Rough figures, taken from calculations and perturbed at random

## ferroelectric orthorhombic HfO2, N on O's site next to Sc on Hf's site
approximate HSE06 results
remark: the host may rearrange around N_O–Sc_Hf(+4); N_O–Sc_Hf(+4) may not be converged; the host may rearrange around N_O(+7); N_O(+7) may not be converged; the host may rearrange around Sc_Hf(+1)
binding energy for E_F pinned at the host's own trapped hole's level: 0.79 eV

## ZrN (Fm-3m), Sn substituting Zr and migrating via a Zr vacancy, rock-salt
approximate r2SCAN results
migration barrier (in all three dimensions): 3.75 eV

## zinc-blende AlAs, Be on Al's site next to Be on Al's site
approximate HSE06 results
binding energy of the -1 complex: -0.05 eV

## wurtzite GaN, C_N-Ge_Ga complex
approximate HSE06 results
charge-conserving binding energy for C_N(-1) + Ge_Ga(+1) → C_N–Ge_Ga(0): 0.79 eV